Estimates for ideal, clean interfaces

ML-predicted r2SCAN+rVV10 run on Pm-3m ZrRh3(100) deposited on P6_3mc GaN(10-10) (remark: this method failed a lab check: work of separation) finished: interface separation energy = 2.94 J m⁻²
ML-predicted r2SCAN+rVV10 run on P4132 Mo3Al2C(100) on Fm-3m NbN(100) finished: interface separation energy = 3.8 J m⁻²
ML-predicted r2SCAN+rVV10 run on I222 Ag2BaSnSe4(010) deposited on P4/mmm K2PdCl4(100) finished: interface separation energy = 0.2 J m⁻²
ML-predicted r2SCAN+rVV10 run on Fm-3m K2SiF6(110) deposited on P4/nmm LaOF(100) finished: interface separation energy = 0.55 J m⁻²
ML-predicted r2SCAN+rVV10 run on Cmc2_1 WP2(010) deposited on I4_1md NbAs(103) finished: interface separation energy = 1.18 J m⁻²
ML-predicted r2SCAN+rVV10 run on Pnma IrSi(101) deposited on R-3m Ti5Al2C3(0001) finished: interface separation energy = 4.83 J m⁻²
ML-predicted r2SCAN+rVV10 run on I4/m Nb21S8(110) deposited on P3_121 GeO2(10-10) (remark: this method failed a lab check: work of separation) finished: interface separation energy = 3.78 J m⁻²
ML-predicted r2SCAN+rVV10 run on Fm-3m CoSi2(110) deposited on Pn-3m SiC2N4(110) (remark: this method failed a lab check: work of separation) finished: interface separation energy = 0.75 J m⁻²
ML-predicted r2SCAN+rVV10 run on P4/mmm TiAl(001) deposited on F-43m ScNiSb(110) (remark: this method failed a lab check: work of separation) finished: interface separation energy = 3.17 J m⁻²
ML-predicted r2SCAN+rVV10 run on F-43m VFeSb(100) deposited on Fm-3m MgS(100) finished: interface separation energy = 1.18 J m⁻²
ML-predicted r2SCAN+rVV10 run on I4_1md NbP(101) deposited on P6_3/mmc Ta2AlC(0001) finished: interface separation energy = 4.84 J m⁻²
ML-predicted r2SCAN+rVV10 run on P4/nmm ZrSiS(001) deposited on Pnma Cr3C2(001) finished: interface separation energy = 2.19 J m⁻²
ML-predicted r2SCAN+rVV10 run on Cmce CoGe2(110) deposited on F-43m NbFeSb(110) (remark: this method failed a lab check: work of separation) finished: interface separation energy = 2.99 J m⁻²
ML-predicted r2SCAN+rVV10 run on Fd-3m LaRh2(111) on Pn-3m SiC2N4(111) (remark: this method failed a lab check: work of separation) finished: interface separation energy = 1.75 J m⁻²
ML-predicted r2SCAN+rVV10 run on Pm-3m Ni3Si(110) deposited on Fm-3m BaSe(100) (remark: this method failed a lab check: work of separation) finished: interface separation energy = 1.49 J m⁻²
ML-predicted r2SCAN+rVV10 run on Pmn2_1 WTe2(001) deposited on Pna2_1 MgGeN2(100) (remark: this method failed a lab check: work of separation) finished: interface separation energy = 0.48 J m⁻²
ML-predicted r2SCAN+rVV10 run on Pm-3m MgAg(100) on P42/mnm TiO2(101) (remark: this method failed a lab check: work of separation) finished: interface separation energy = 1.82 J m⁻²
ML-predicted r2SCAN+rVV10 run on Fm-3m HfN(100) deposited on Pm-3m TbHg(111) finished: interface separation energy = 2.16 J m⁻²
ML-predicted r2SCAN+rVV10 run on Pm-3m TiRu(111) deposited on I4_1/a CaZnF4(001) (remark: this method failed a lab check: work of separation) finished: interface separation energy = 1.53 J m⁻²
ML-predicted r2SCAN+rVV10 run on P63/mmc Mg(10-10) on P-4m2 HgCdTe2(100) [zincblende (110)] (remark: this method failed a lab check: work of separation) finished: interface separation energy = 1.14 J m⁻²
ML-predicted r2SCAN+rVV10 run on Fm-3m ScSb(100) deposited on Pnma PdSi(101) finished: interface separation energy = 1.69 J m⁻²
ML-predicted r2SCAN+rVV10 run on Fm-3m Pd(110) deposited on R-3m CuRhO2(01-12) (remark: this method failed a lab check: work of separation) finished: interface separation energy = 2.16 J m⁻²
ML-predicted r2SCAN+rVV10 run on P6_3/mmc Tc(10-11) deposited on I4/mmm Tb2O2Te(103) (remark: this method failed a lab check: work of separation) finished: interface separation energy = 1.92 J m⁻²
ML-predicted r2SCAN+rVV10 run on I4_1/amd Sn(100) deposited on P4/mmm CoPt(100) finished: interface separation energy = 3.36 J m⁻²
ML-predicted r2SCAN+rVV10 run on P63/mmc TiSe(10-10) on P2/c LuTaO4(11-1) (remark: this method failed a lab check: work of separation) finished: interface separation energy = 1.03 J m⁻²
ML-predicted r2SCAN+rVV10 run on Fm-3m Cu(100) deposited on P6/mmm AlB2(10-11) finished: interface separation energy = 2.91 J m⁻²
ML-predicted r2SCAN+rVV10 run on Im-3m Fe(111) on P63/mcm Hf5Si3(0001) finished: interface separation energy = 3.9 J m⁻²
ML-predicted r2SCAN+rVV10 run on Pm-3m LuPd(100) deposited on P4/mmm FePd(001) finished: interface separation energy = 3.35 J m⁻²
ML-predicted r2SCAN+rVV10 run on Pm-3m YMg(100) deposited on P4/mmm Sr2Nb5O9(001) finished: interface separation energy = 2.23 J m⁻²
ML-predicted r2SCAN+rVV10 run on P6_3/mmc Ti2GaN(0001) deposited on P-3m1 Ti2O(10-10) finished: interface separation energy = 4.49 J m⁻²
ML-predicted r2SCAN+rVV10 run on Pm-3m CuAu3(100) deposited on Cmcm YGe(001) finished: interface separation energy = 2.64 J m⁻²
ML-predicted r2SCAN+rVV10 run on Pm-3m RbHgF3(110) on I-42d AgInTe2(110) finished: interface separation energy = 1.08 J m⁻²